## Ba3FeCrO7 [I4mm]
ML-PBEsol+U, on the structure from r2SCAN+U results
high-frequency dielectric constant: 6.91

## Ba3MoO6 [C2/m]
ML-r2SCAN results
high-frequency dielectric constant: 4.54

## YTlGe3BiO9 [P-1]
ML-r2SCAN results
ion-clamped dielectric constant (r²SCAN): 3.90

## MgF2 [Fd-3m]
ML-PBE0 results
high-frequency dielectric constant: 1.86

## Na4Al2O5 [P21/c]
ML-r2SCAN+U and HSE06 results
high-frequency dielectric constant: 2.44

## Rb2In4O7 [P-31m]
ML-r2SCAN results
ion-clamped dielectric constant (r²SCAN): 3.76

## BaCu4O5 [P4/m]
ML-r2SCAN results
high-frequency dielectric constant: 6.43

## CsMgP [P4/nmm]
ML-r2SCAN results
ion-clamped dielectric constant (r²SCAN): 5.78

## Na4CoTeO6 [P-1]
ML-HSE06, on the structure from r2SCAN+U results
high-frequency dielectric constant: 3.06

## CsClO3 [R3m]
ML-r2SCAN results
ion-clamped dielectric constant (r²SCAN): 2.44

## Cs2NaSbCl6 [Fm-3m]
ML-r2SCAN results
ion-clamped dielectric constant (r²SCAN): 3.10

## SmCdAsSe [Cmm2]
ML-r2SCAN results
ion-clamped dielectric constant (r²SCAN): 10.1

## Ag8GeS6 [Pmn21]
ML-HSE06 results
high-frequency dielectric constant: 7.07

## Bi2S3 [C2/m]
ML-r2SCAN and r2SCAN+rVV10 results
high-frequency dielectric constant: 11.2

## Be2PdO3 [I4]
ML-HSE06 results
high-frequency dielectric constant: 4.64

## K2TlInCl4 [P2/m]
ML-HSE06 results
high-frequency dielectric constant: 3.13

## ordered Hf0.75Ti0.25O2 [I-42m]
ML-r2SCAN results
high-frequency dielectric constant: 5.02

## Sn2Te4S [Cm]
ML-HSE06, on the structure from r2SCAN+rVV10 results
high-frequency dielectric constant (HSE06): 19.4

## C12H8N2O4Se [C2/c]
ML-r2SCAN and r2SCAN+rVV10 results
high-frequency dielectric constant: 3.48

## Ca3Os2Cl2O15 [R3m]
ML-HSE06 results
high-frequency dielectric constant: 3.24

## Cd3Ga6Te6Se4S2 [C2/m]
ML-r2SCAN and r2SCAN+rVV10 results
high-frequency dielectric constant: 7.54

## W2MoSe6 [P63/mcm]
ML-HSEsol results
high-frequency dielectric constant: 11.7

## Zr2MnFe2Cu4S10 [F-43m]
ML-HSE06+D3 results
high-frequency dielectric constant: 8.0

## CdTl2Te4 [P-42m]
ML-r2SCAN and r2SCAN+rVV10 results
high-frequency dielectric constant: 11.9